Estimates, from a fitted model

For each compound: ML-estimated enthalpy of formation [eV/atom]; ML-estimated Debye temperature [K]
Cr₃BiCl₁₂: -1.30 205
ErAu₂.₇As₀.₃: -0.72 181
MgGe₂O₅: -2.30 615
Fe₂O₂Be₂: -1.64 662
Mn₂Te₂O₅: -1.51 304
DyRh₃(BO₃)₄: -2.18 532
Ni₁₁.₃₁Mo₁.₆₉: -0.04 441
K₂MgBr₄: -1.98 183
monoclinic SbI₅ (space group C2/c): -0.17 97.7
Pd₁₂Ga₅: -0.60 305
HgSbS₂Br: -0.41 157
TmHWO₅: -2.59 357
Cs₃SiI₄Cl₃: -1.50 104
YbRhO₃: -2.32 395
BeHBrCl2: -1.17 173
Bi₀.₂₆Te₀.₇₄Pd: -0.40 176